Machine-learning estimates for real and hypothetical materials (not simulated directly)

Task: estimate the ML-r²SCAN with HSE06 band edges result for a H substitutional on S in Ag8 Ge1 S6 (space group Pna21) (remark: further charges may be stable).
Answer: trap level E_t − E_v (1+/0) 1.38 eV

Q: What does ML-r²SCAN+rVV10 give for a Ba2 Ge1 S4(10-1) slab (space group P21/c) (from the bulk band edges)?
A: The ionization energy is 4.97 eV.

Q: What does an ML model of a dielectric-dependent hybrid with spin–orbit coupling give for the β-In0.5Al1.5O3/β-Ga1.25Al0.75O3 heterojunction, strained to β-In0.25Ga1.75O3 (010) (remark: this method failed a lab check)?
A: The band offset VBM(β-Al1.5In0.5O3) − VBM(β-Al0.75Ga1.25O3) is -0.29 eV.

Q: What does ML-DFT-r2SCAN give for the Pt3Pd–amorphous ZrO2 interface, with 7 interfacial O atoms per nm² (remark: a learned potential made the glass; this method failed a lab check)?
A: The effective work function of the metal on the dielectric is 6.18 eV.

Q: What does ML-r²SCAN+rVV10 give for As and P on each other's sites in In8PAs7 (space group F-43m) (charge: 0)?
A: The defect formation energy E_form of a closely spaced antisite pair is -0.08 eV.

Q: What does ML-DFT-r2SCAN give for Mg3Ni2Rh (space group P-3m1)?
A: The shear modulus is 61 GPa.

Task: estimate the ML-DFT-r2SCAN result for an Al5 C1(131) slab (space group Cmmm).
Answer: surface energy 0.95 J m-2

Q: What does ML-r²SCAN+rVV10 give for amorphous Si79B15Al6 oxide (remark: a learned potential made the glass)?
A: The elastic modulus (E) is 59 GPa.

Task: estimate the ML-DFT-r2SCAN result for a Co7 Ir1(110) slab (space group I4/mmm).
Answer: surface energy 2.59 J m-2

Q: What does ML-DFT-HSE06 give for the (010) surface of AgAlTeS (space group Cc) (from the bulk band edges)?
A: The ionization energy is 6.07 eV.

Task: estimate the ML-DFT-r2SCAN result for a NaCl-type TbN(100) slab (remark: 4f levels left out).
Answer: ionization energy 3.25 eV

Task: estimate the ML-DFT-HSE06 result for CsC4O2N2H3S (space group C2/m).
Answer: predicted bandgap energy 3.95 eV

Task: estimate the ML-DFT-HSE06 result for Ba28 Fr7 O10 Sb21 W1 (space group P21/c).
Answer: predicted bandgap energy 0.87 eV

Q: What does ML-DFT-r2SCAN give for Sc2O2(TeO3) (space group P21/c)?
A: The m_h is 4.6 m_0.

Q: What does ML-DFT-r2SCAN give for a K2 O8 Sn1 Sr3 Te1(001) slab (space group P-1)?
A: The ionization energy is 2.83 eV.

Task: estimate the ML-DFT-r2SCAN result for a neutral Co vacancy defect in Co2 Ru2 Sc1 (space group I4/mmm) (cobalt chemical potential at its upper limit).
Answer: ΔE_f 1.43 eV

Task: estimate the ML-DFT-r2SCAN result for HfGa2/AlSb(110).
Answer: interface energy 1.04 J m-2

Q: What does ML-DFT-r2SCAN give for amorphous Ti0.59Ba0.15Zr0.14Nb0.12O1.91 (remark: a learned potential made the glass)?
A: The ε(0) is 24.4.

Q: What does ML-G0W0 with spin-orbit coupling give for Na8 O16 Te1 W3 (space group C2/c)?
A: The predicted bandgap energy is 6.28 eV.

Task: estimate the ML-DFT-r2SCAN result for Ag1 Au1 O2 (space group Cmcm).
Answer: formation energy per atom -0.15 eV atom⁻¹

Task: estimate the ML-HSE06 with spin–orbit coupling result for the Ga0.5625In0.4375As/In0.5625Al0.4375As0.9375Sb0.0625 heterojunction, strained to InP (001) (remark: this method failed a lab check).
Answer: band offset CBM(In0.5625Al0.4375As0.9375Sb0.0625) − CBM(In0.4375Ga0.5625As) 0.39 eV

Task: estimate the ML-DFT-r2SCAN result for amorphous SiO2/HfO2 with an oxide layer of 50% Ge and 50% Zr, at 10.9×10¹⁴ cations/cm² (remark: a learned potential made the glass; this method failed a lab check; the HfO2 is largely crystalline).
Answer: change in threshold voltage -0.083 V

Q: What does ML-r²SCAN+D3 give for amorphous Ge0.14As0.14Te0.17Se0.55 (remark: a learned potential made the glass)?
A: The predicted E_g (without band tails) is 1.52 eV.

Q: What does ML-DFT-HSE06 give for La2 Pa1 Rb2 Se6 (space group C2/m)?
A: The predicted bandgap energy is 2.26 eV.